Estimated by a model fitted to DFT

monoclinic HfO2 (space group P21/c), Be on Hf's site next to a vacancy of O by ML-HSE06 (remark: shallow levels aren't counted) → thermodynamic 0/-1 level above the valence band 4.64 eV
monoclinic ZrO2 (space group P21/c), first-neighbour pair formed by one P atom in place of a host Zr atom and a single N interstitial by ML-HSE06 → pair binding energy at total charge -3 0.72 eV
SiC (space group F-43m), vacancy-mediated Cr diffusion, 3C, on C's site, paired with a vacancy of C, charge +1 by surrogate r2SCAN → hopping barrier for long-range diffusion 5.99 eV